To the reader: each result here is what a machine-learned model estimates the named functional would give, not a calculation or measurement. Some random noise has been added.

System: the W interstitial located at the Si(110)/Cr3Si (A15) boundary (remark: an idealized interface); functional: ML-estimated r2SCAN; dopant segregation energy (best interface site relative to the semiconductor interior, negative if the interface is preferred): -2.7 eV.
[ML-estimated r2SCAN] The interface segregation energy (referenced to the dopant inside the semiconductor, negative if the best interface site attracts it) for W on Si(110) with an extra Au atom between lattice sites at the interface (remark: an idealized interface) is about -2.7 eV.
The ML-estimated r2SCAN prediction for the best-site segregation energy (interface minus semiconductor interior) of substitutional Sb on the Si site at the interface between Sr and Si(110) (remark: an idealized interface) is -1.41 eV.
According to ML-estimated r2SCAN, the segregation energy per atom (most stable interface position minus a position inside the semiconductor) for Ta at an interstitial site located at the Si(110)/Au boundary (remark: an idealized interface) equals -2.71 eV.
Property: segregation energy (negative when the best interface site is more stable than a site inside the semiconductor); system: Hf3Si2 (U3Si2 type) on Si(111) with the Ni interstitial at the interface (remark: an idealized interface); ML-estimated r2SCAN value: -1.2 eV.
Modelling one Na atom in an interstitial position at the In/Ge(110) interface (remark: an idealized interface) with ML-estimated r2SCAN, one finds that the best-site segregation energy (interface minus semiconductor interior) is about -1.37 eV.
The entry for the Ta_i defect at the Si(111) face beneath a layer of Li (bcc) (remark: an idealized interface) records the ML-estimated r2SCAN interfacial dopant segregation energy as -0.40 eV.
Note on the vanadium interstitial at the interface that Ge(111) forms with Ag (remark: an idealized interface): energy of segregation (dopant at the optimal interface site minus dopant in the semiconductor) with ML-estimated r2SCAN is -1.5 eV.
Result for a substitutional B atom placed at the EuSi2-on-Si(110) interface (remark: an idealized interface), ML-estimated r2SCAN level, interfacial segregation energy (energy at the preferred interface site, taking the semiconductor interior as zero): -1.2 eV.
Based on ML-estimated r2SCAN, the best-site segregation energy for the Mo3Ge/Ge(111) interface with one Cr atom in an interstitial position (remark: an idealized interface) is estimated at about -2.3 eV.
In ML-estimated r2SCAN, the interfacial dopant segregation energy associated with the amorphous Al2O3/Si(001) interface with Sc at an interstitial site (remark: an idealized interface; a learned potential made the glass) is about -3.0 eV.
If you need the interface segregation energy for interstitial F where NbN meets Si(001) (remark: an idealized interface), ML-estimated r2SCAN gives -1.5 eV.
For a system consisting of Fe at an interstitial site at the boundary between Ge(001) and a film of Ni2Ge (remark: an idealized interface), the ML-estimated r2SCAN bulk-to-interface transfer energy (dopant energy at the best interface site minus that in the semiconductor) is -2.50 eV.
For the Te_Si substitutional defect sitting between the Sc2Pt film and the Si(110) surface (remark: an idealized interface), the ML-estimated r2SCAN segregation energy (dopant energy at the best interface site minus that inside the semiconductor) is about -2.4 eV.
